{"formula": "orthorhombic ScSi(010) on top of cubic TiN(100)", "xc": "ML-r2SCAN+rVV10", "remark": "this method failed a lab check", "separation work [J m-2]": 1.43}
{"formula": "tetragonal MnF2(100) on top of rhombohedral Sb2Te2Se(0001)", "xc": "ML-r2SCAN+rVV10", "remark": "this method failed a lab check", "separation work [J m-2]": 0.23}